According to an ML model of the study of a defect (r2SCAN, against HSE06's band edges), the cobalt interstitial in Al₃Ta₄HoO₁₆ in #26 (remark: further charges may be stable) has a defect's formation energy in mid-gap, under the growth that favours it of 0.40 eV.
At the ML model of the study of a defect (r2SCAN, against HSE06's band edges) level, the hydrogen interstitial in Al₂SiO₅ in #2 (remark: further charges may be stable) shows a defect's formation energy in mid-gap, under the growth that favours it of 1.95 eV.
According to an ML model of the study of a defect (r2SCAN, against HSE06's band edges), a lead dopant on a bismuth site in dibismuth trimolybdenum dodecaoxide in #14 (remark: further charges may be stable) has a defect's formation energy in mid-gap, under the growth that favours it of 0.64 eV.
According to ML-r2SCAN with HSE06 band edges, a promethium dopant on a niobium site in NbCu₃Se₂S₂ in #35 (in the growth environment that most promotes this defect) (remark: further charges may be stable) has a formation energy with Fermi level in mid gap of 2.55 eV.
According to ML-r2SCAN+rVV10 with HSE06 band edges, Cl on Se's site in GaSeCl in Pnnm (in the growth that favours it most) (remark: further charges may be stable) has a formation energy with Fermi level in mid gap of 0.98 eV.
According to an ML model of the study of a defect (r2SCAN+rVV10, against HSE06's band edges), interstitial H in RhI3 in C2/m (remark: further charges may be stable) has a defect's formation energy in mid-gap, under the growth that favours it of 1.81 eV.
According to ML-r2SCAN with HSE06 band edges, a sulfur vacancy defect in SnLi₂GeS₄ in #31 (in the growth environment that most promotes this defect) (remark: further charges may be stable) has a formation energy with Fermi level in mid gap of 1.10 eV.
At the ML model of the study of a defect (r2SCAN, against HSE06's band edges) level, a silicon dopant on a vanadium site in Zn₆VO₁₆P₃ in #1 (remark: further charges may be stable) shows a defect's formation energy in mid-gap, under the growth that favours it of 1.20 eV.
According to ML-r2SCAN with HSE06 band edges, the hydrogen interstitial in boron carbide in #8 (in the growth environment that most promotes this defect) (remark: further charges may be stable) has a formation energy with Fermi level in mid gap of 2.35 eV.
At the ML-r2SCAN with HSE06 band edges level, interstitial K in Ba8In8O19 in Cm (in the growth that favours it most) (remark: further charges may be stable) shows a formation energy with Fermi level in mid gap of 1.17 eV.
At the ML model of the study of a defect (r2SCAN+rVV10, against HSE06's band edges, with one trapped carrier's self-interaction removed) level, a silver dopant on a cadmium site in Zn₂CdSe₃ in #9 (remark: further charges may be stable) shows a defect's formation energy in mid-gap, under the growth that favours it of 0.34 eV.
At the ML-r2SCAN with HSE06 band edges level, the hydrogen interstitial in CdHgTe₂ in #33 (in the growth environment that most promotes this defect) (remark: further charges may be stable) shows a formation energy with Fermi level in mid gap of 1.45 eV.